Machine-learning estimates, not calculations

| Compound | Method | Remark | Work of separation [J/m²] |
|---|---|---|---|
| Sr2Nb2O7 (010) covered by Pd (100) | ML-estimated r2SCAN+rVV10 | this method failed a lab check: work of separation | 0.83 |
| monoclinic HfZrO4 (001) [ferroelectric hafnia (100)] covered by K2PtCl4 (001) | ML-estimated r2SCAN+rVV10 | - | 0.31 |
| NdSF (001) covered by Ag (110) | ML-estimated r2SCAN+rVV10 | this method failed a lab check: work of separation | 0.96 |
| Al (111) covered by PtTe (0001) | ML-estimated r2SCAN+rVV10 | - | 0.83 |